Formula & Space group & System & Method & Remark & Result \\
\hline
a-SiO$_{2}$-Al$_{2}$O$_{3}$-Sc$_{2}$O$_{3}$-Ta$_{2}$O$_{5}$ (molar ratio 61.1:16.7:14.6:7.6) & - & - & ML-r²SCAN & a learned potential made the glass & ΔE$_{form}$ -3.11 eV/atom \\
In$_{x}$Ga$_{1-x}$P (x = 0.9375)/AlAs$_{1-x}$Sb$_{x}$ (x = 0.875) heterojunction, pseudomorphic on InP(110) & - & - & ML-HSE06+SOC & this method failed a lab check & hole barrier from In$_{0.9375}$Ga$_{0.0625}$P into AlAs$_{0.125}$Sb$_{0.875}$ -0.84 eV \\
Si$_{1-x}$Ge$_{x}$ (x = 0.875)/Ge$_{1-x}$Sn$_{x}$ (x = 0.03125) heterojunction, pseudomorphic on Si(001) & - & - & ML-HSE06+SOC & this method failed a lab check & hole barrier from Si$_{0.125}$Ge$_{0.875}$ into Ge$_{0.96875}$Sn$_{0.03125}$ -0.21 eV \\
V(110) on BaO(001) (rock salt structure) & - & - & ML-r2SCAN+rVV10 with HSE06 band edges & - & n-type Schottky barrier -0.12 eV \\
BiVNb$_{2}$S$_{6}$ (bismuth vanadium niobium sulfide) & P6$_{3}$22 & temperature: 300 & ML-r²SCAN & - & r2SCAN-BTE orientationally averaged lattice thermal conductivity at 300 K in the isotopically pure limit 5.8 W m⁻¹ K⁻¹ \\
amorphous Te72Mo19Al9 oxynitride with 62% N & - & - & ML-r²SCAN & a learned potential made the glass & static relative permittivity ε$_{r}$ 21.1 \\
MnO2 & Pnnm & - & ML-r2SCAN, quasi-harmonic to first order & - & average linear CTE at 300 K (r2SCAN) 5.2 ×10⁻⁶ K⁻¹ \\
CaBiO2Cl & P21/m & (100) surface & ML-r²SCAN & - & E$_{vac}$ − E$_{VBM}$ 6.69 eV \\
Fe$_{5}$Ge$_{3}$O$_{12}$ & Cc & - & ML-r2SCAN+U & without LO-TO splitting & ω$_{max}$(Γ) 789 1/cm \\
VHTeSe & R3m & - & ML-r2SCAN+rVV10 & - & hole eff. mass 1.10 m0 \\
Bi$_{2}$O$_{7}$Se$_{2}$ & P4$_{2}$/ncm & - & ML-r2SCAN+rVV10 & - & electron band mass 0.72 m0 \\
Ca8Nb4AlGa3O24 & P-1 & - & ML-r2SCAN+rVV10 & - & estimated electronic band gap 3.87 eV \\
Bi$_{2}$FePdO$_{6}$ (bismuth iron palladium oxide) & P1 & neutral vacancy on the oxygen sublattice, O-rich regime & ML-r2SCAN+U & - & E$_{f}$ 1.74 eV \\
CoO$_{6}$Sb$_{2}$Si & Amm2 & - & ML-r2SCAN+U & - & formation enthalpy -1.87 eV/atom \\
a-P$_{0.8}$Zr$_{0.2}$O$_{2.4}$ on a Si substrate & - & - & ML-r2SCAN with hybrid band edges & a learned potential made the glass; this method failed a lab check & conduction-band offset ΔE$_{c}$ (P$_{0.8}$Zr$_{0.2}$O$_{2.4}$ relative to Si) 3.26 eV \\
Cl$_{3}$O$_{12}$Y & C2/m & - & ML-r²SCAN & - & estimated electronic band gap 5.91 eV \\